Estimated by a model fitted to DFT

We ran ML-predicted r²SCAN+rVV10 on a tetragonal Sn(101)/fcc Rh(110) stack and found that its interfacial work of separation is 3.9 J/m².
When a hexagonal YB₂(101̄1)/MAX-phase Zr₂InN(0001) stack is calculated with ML-predicted r²SCAN+rVV10, the interfacial work of separation is 3.2 J/m².
We ran ML-predicted r²SCAN+rVV10 on a hexagonal Ta₃AlC₂(0001)/tetragonal Ta₂Ni(101) stack and found that its interfacial work of separation is 5 J/m².
We ran ML-predicted r²SCAN+rVV10 on a rhombohedral RbDyO₂(0001)/trigonal La₂O₂S(0001) stack and found that its interfacial work of separation is 0.2 J/m².
When a hexagonal NbN(101̄0)/hexagonal WSe₂(0001) stack is calculated with ML-predicted r²SCAN+rVV10 (remark: this method failed a lab check: work of separation), the interfacial work of separation is 0.5 J/m².
We ran ML-predicted r²SCAN+rVV10 on a cubic CoAl(100)/orthorhombic In₄Se₃(010) stack (remark: this method failed a lab check: work of separation) and found that its interfacial work of separation is 1.7 J/m².
We ran ML-predicted r²SCAN+rVV10 on a monoclinic Pt₃Si(101̄)/tetragonal Zr₅Te₄(100) stack and found that its interfacial work of separation is 1.7 J/m².
When a bcc Li(110)/cubic BaF₂(110) stack is calculated with ML-predicted r²SCAN+rVV10 (remark: this method failed a lab check: work of separation), the interfacial work of separation is 0.7 J/m².
We ran ML-predicted r²SCAN+rVV10 on Mg(0001) on PtCoO2(01−12) (delafossite structure) (remark: this method has passed no lab check, and failed one on pairs that react) and found that its interfacial work of separation is 2.6 J/m².
We ran ML-predicted r²SCAN+rVV10 on a rock-salt TbAs(100)/hexagonal NbAu₂(101̄1) stack and found that its interfacial work of separation is 2 J/m².
We ran ML-predicted r²SCAN+rVV10 on Cmc21 WP2(010) on I41/amd ScVO4(110) (remark: this method failed a lab check: work of separation) and found that its interfacial work of separation is 0.6 J/m².
We ran ML-predicted r²SCAN+rVV10 on a hexagonal LaZn₅(112̄1)/rhombohedral Ga₂O₃(101̄1) stack (remark: this method failed a lab check: work of separation) and found that its interfacial work of separation is 2.2 J/m².